{"compound": "Ir in Ni at 650 K", "method": "ML-r2SCAN", "free energy of grain boundary segregation [eV]": -0.21}
{"compound": "N in Pt at 500 K", "method": "ML-r2SCAN", "free energy of grain boundary segregation [eV]": -0.40}
{"compound": "La in Al at 900 K", "method": "ML-r2SCAN", "free energy of grain boundary segregation [eV]": -1.78}
{"compound": "tantalum containing dissolved tin at 700 kelvin", "method": "ML-r2SCAN", "free energy of grain boundary segregation [eV]": -0.44}
{"compound": "iridium containing dissolved mercury at 450 kelvin", "method": "ML-r2SCAN", "free energy of grain boundary segregation [eV]": -1.03}
{"compound": "Te in Ti at 900 K", "method": "ML-r2SCAN", "free energy of grain boundary segregation [eV]": -0.44}
{"compound": "molybdenum containing dissolved aluminum at 800 kelvin", "method": "ML-r2SCAN", "free energy of grain boundary segregation [eV]": -0.23}
{"compound": "rhodium containing dissolved copper at 450 kelvin", "method": "ML-r2SCAN", "free energy of grain boundary segregation [eV]": -0.23}
{"compound": "platinum containing dissolved rhenium at 600 kelvin", "method": "ML-r2SCAN", "free energy of grain boundary segregation [eV]": -0.01}
{"compound": "iridium containing dissolved molybdenum at 500 kelvin", "method": "ML-r2SCAN", "free energy of grain boundary segregation [eV]": -0.16}
{"compound": "molybdenum containing dissolved chromium at 600 kelvin", "method": "ML-r2SCAN", "free energy of grain boundary segregation [eV]": -0.40}
{"compound": "silver containing dissolved fluorine at 700 kelvin", "method": "ML-r2SCAN", "free energy of grain boundary segregation [eV]": -0.60}
{"compound": "ruthenium containing dissolved iodine at 400 kelvin", "method": "ML-r2SCAN", "free energy of grain boundary segregation [eV]": -1.48}
{"compound": "platinum containing dissolved nitrogen at 900 kelvin", "method": "ML-r2SCAN", "free energy of grain boundary segregation [eV]": -0.31}
{"compound": "aluminum containing dissolved hydrogen at 700 kelvin", "method": "ML-r2SCAN", "free energy of grain boundary segregation [eV]": -0.19}
{"compound": "C in Co at 600 K", "method": "ML-r2SCAN", "free energy of grain boundary segregation [eV]": -0.67}
{"compound": "iridium containing dissolved iron at 650 kelvin", "method": "ML-r2SCAN", "free energy of grain boundary segregation [eV]": -0.16}
{"compound": "aluminum containing dissolved iodine at 650 kelvin", "method": "ML-r2SCAN", "free energy of grain boundary segregation [eV]": -1.78}
{"compound": "tantalum containing dissolved vanadium at 750 kelvin", "method": "ML-r2SCAN", "free energy of grain boundary segregation [eV]": -0.35}
{"compound": "aluminum containing dissolved lithium at 500 kelvin", "method": "ML-r2SCAN", "free energy of grain boundary segregation [eV]": -0.22}
{"compound": "tungsten containing dissolved palladium at 700 kelvin", "method": "ML-r2SCAN", "free energy of grain boundary segregation [eV]": -1.49}
{"compound": "titanium containing dissolved gold at 900 kelvin", "method": "ML-r2SCAN", "free energy of grain boundary segregation [eV]": -0.33}
{"compound": "iridium containing dissolved nitrogen at 450 kelvin", "method": "ML-r2SCAN", "free energy of grain boundary segregation [eV]": -1.23}
{"compound": "nickel containing dissolved antimony at 700 kelvin", "method": "ML-r2SCAN", "free energy of grain boundary segregation [eV]": -0.73}
{"compound": "aluminum containing dissolved phosphorus at 900 kelvin", "method": "ML-r2SCAN", "free energy of grain boundary segregation [eV]": -0.56}
{"compound": "Ir in Ni at 450 K", "method": "ML-r2SCAN", "free energy of grain boundary segregation [eV]": -0.22}
{"compound": "cobalt containing dissolved barium at 650 kelvin", "method": "ML-r2SCAN", "free energy of grain boundary segregation [eV]": -2.21}
{"compound": "nickel containing dissolved beryllium at 450 kelvin", "method": "ML-r2SCAN", "free energy of grain boundary segregation [eV]": -0.39}
{"compound": "palladium containing dissolved titanium at 450 kelvin", "method": "ML-r2SCAN", "free energy of grain boundary segregation [eV]": -0.03}
{"compound": "palladium containing dissolved bromine at 750 kelvin", "method": "ML-r2SCAN", "free energy of grain boundary segregation [eV]": -0.73}
{"compound": "cobalt containing dissolved tellurium at 750 kelvin", "method": "ML-r2SCAN", "free energy of grain boundary segregation [eV]": -0.84}
{"compound": "platinum containing dissolved zinc at 500 kelvin", "method": "ML-r2SCAN", "free energy of grain boundary segregation [eV]": 0.01}